Surrogate-model predictions

## P6/mmm ThIr5(11-21) on P63/mmc AlTi4N3(0001)
estimated r2SCAN+rVV10 results
work of separation: 5.6 J/m2

## film of LaS(100) on CdO(100)
estimated r2SCAN+rVV10 results
remark: this method failed a lab check: work of separation
work of separation: 1.8 J/m2

## film of Au(100) on Pb(111)
estimated r2SCAN+rVV10 results
work of separation: 2 J/m2

## Pm-3m BaMoO3(111) on Fd-3m LaPt2(111)
estimated r2SCAN+rVV10 results
work of separation: 4.2 J/m2

## film of Ti(10-10) on Co2FeSi(110)
estimated r2SCAN+rVV10 results
work of separation: 4.8 J/m2

## film of TiSi(210) on TmAu(100)
estimated r2SCAN+rVV10 results
work of separation: 2.7 J/m2

## film of TaC(100) on SnO2(100)
estimated r2SCAN+rVV10 results
remark: this method failed a lab check: work of separation
work of separation: 1.8 J/m2

## Zn(0001) on HfC(001) (rock salt structure)
estimated r2SCAN+rVV10 results
remark: this method has passed no lab check, and failed one on pairs that react
work of separation: 1.8 J/m2

## film of HfRu(110) on BaAgSb(10-10)
estimated r2SCAN+rVV10 results
remark: this method failed a lab check: work of separation
work of separation: 1.5 J/m2

## film of TiSi2(111) (Fddd) on AlAs(110)
estimated r2SCAN+rVV10 results
remark: this method failed a lab check: work of separation
work of separation: 1.1 J/m2

## film of LaH2(111) on Ir4Si5(001)
estimated r2SCAN+rVV10 results
work of separation: 2.5 J/m2

## film of V3B4(001) on CuBSe2(103)
estimated r2SCAN+rVV10 results
remark: this method failed a lab check: work of separation
work of separation: 2.4 J/m2

## film of TiSi(110) on RbSmO2(10-14)
estimated r2SCAN+rVV10 results
remark: this method failed a lab check: work of separation
work of separation: 1 J/m2

## P4/mmm CoPt(001) on P42/mnm IrO2(100)
estimated r2SCAN+rVV10 results
work of separation: 3.5 J/m2

## film of Ba3Nb2O8(01-12) on Mg2GeO4(110)
estimated r2SCAN+rVV10 results
work of separation: 2 J/m2

## film of MgB2(10-11) on PdAs2(111)
estimated r2SCAN+rVV10 results
work of separation: 2.2 J/m2